Estimates for ideal, clean interfaces

| Formula | Theory | Remark | Result |
|---|---|---|---|
| tetragonal SrO<sub>2</sub>(001) with an orthorhombic PtSi(100) overlayer | ML-r2SCAN+rVV10 | this method failed a lab check: work of separation | work of separation per unit area 3.33 J/m2 |
| orthorhombic InI(010) with a cubic GeTe(100) overlayer | ML-r2SCAN+rVV10 | - | work of separation per unit area 0.34 J/m2 |
| tetragonal HfO<sub>2</sub>(001) with a tetragonal Cu<sub>2</sub>HgGeS<sub>4</sub>(001) overlayer | ML-r2SCAN+rVV10 | - | work of separation per unit area 0.43 J/m2 |
| Re(0001)/HfSi(210) | ML-r2SCAN+rVV10 | this method has passed no lab check, and failed one on pairs that react | interface separation energy 4.3 J/m2 |